Ga(010) on ZrO2-ended BaZrO3(001) (cubic perovskite structure) / ML-r2SCAN+rVV10 with HSE06 band edges / n-SBH: 1.5 eV
Lu3Al electrode on amorphous Al2O3, interfacial oxygen 7 nm⁻² / ML-DFT-r2SCAN (remark: a learned potential made the glass; this method failed a lab check) / effective metal work function: 3.2 eV
Sr5Cu12MnSi6Se24 (C2, #5), (0 0 1) face / ML-DFT-r2SCAN / ionization potential: 4.8 eV
Ni9ZnSb2 (P4/mmm, #123) / ML-DFT-r2SCAN / plasma energy ħω_p: 2.1 eV